1. Co (0001) deposited on LaOBr (001): ML-r²SCAN+rVV10 with HSE06 band edges n-SBH 1.42 eV
2. In (101) deposited on SnO (001): ML-r²SCAN+rVV10 with HSE06 band edges n-SBH -0.36 eV
3. CuZn (110) deposited on CaWO4 (112): ML-r²SCAN+rVV10 with HSE06 band edges n-SBH 1.34 eV
4. CuAu (101) deposited on polar orthorhombic hafnia-structured HfO2 (110): ML-r²SCAN+rVV10 with HSE06 band edges n-SBH 3.05 eV
5. TiN (001) deposited on MgWO4 (010): ML-r²SCAN+rVV10 with HSE06 band edges n-SBH 0.25 eV
6. Pd (001) deposited on LaInO3 (100): ML-r²SCAN+rVV10 with HSE06 band edges n-SBH 2.00 eV
7. Ag(001) on Y2Si2O7(111) (thortveitite structure): ML-r²SCAN+rVV10 with HSE06 band edges n-SBH 2.49 eV
8. Rh (001) deposited on Ta2O5 (100): ML-r²SCAN+rVV10 with HSE06 band edges n-SBH 1.36 eV